Estimates, from a fitted model

# ML-estimated bandgap [eV]; ML-estimated incompressibility [gigapascals]; ML-estimated shear modulus G [GPa]
ErCs0.92K0.08S2: 3.8, 46.7, 28.4
Nd2.4Eu0.6GaO6: 3.3, 143, 57
As2Cs2F2O9S3 (Cm): 4.8, 15.3, 9.6
CuIrS3Tl (Cmcm): 0.64, 65, 28.0
Li6Cu3Sb2Te2S7: 1.3, 39.2, 18.5
Sb0.94Bi0.06SI: 1.8, 20.4, 11.1
Ag5CsS3 (P4_2/mnm): 1.2, 40.3, 13.3
CsLiMo0.94W0.06O4: 4.3, 23.3, 11.8
CdRbSe3Y: 2.5, 28.0, 16.0
CeKS4: 2.1, 35.3, 18.1
Sr0.99CaZnFe0.01Sb2: 0.60, 41.2, 22.9
Al0.2Ga0.8Sb: 0.9, 57, 33.0
Mo2S12Sb6Se: 1.2, 31.1, 19.1
Nd2FeS4: 1.1, 78, 34.6
InNaSe4Sn: 2.0, 19.1, 8.7
SrEuZnSb2 (Cmc21): 0.52, 37.9, 22.1
CaH2O5S: 7.7, 47.3, 21.6
N4Ni3W (Pmn2_1): 1.4, 188, 81
CrSb0.96As0.04Se3: 0.69, 41.9, 22.8
FeSbO3: 1.9, 96, 49.3
GdNb2GaP2O13: 3.9, 110, 51
RbNb3Te1.7Se0.3O12: 3.4, 67, 35.5
Cs2NaBi(IBr2)2: 2.3, 14.4, 7.8
Mg0.71Mn0.29SiN2: 4.4, 177, 99